These calculated values have been blurred a little, so none is exact

approximate HSE06 gives a nearest-neighbor pair of interstitial H and N substituting for Ge in germanium (remark: N_Ge–H_i(-1) may not be converged) a position of the 0/-1 level above the VBM of 0.62 eV. approximate HSE06 gives W on Hf's site next to Y on Hf's site in Hf0.5Zr0.5O2 in hafnia's polar orthorhombic form, with Hf and Zr in alternate (001) planes a 0/-1 thermodynamic level (from VBM) of 3.87 eV.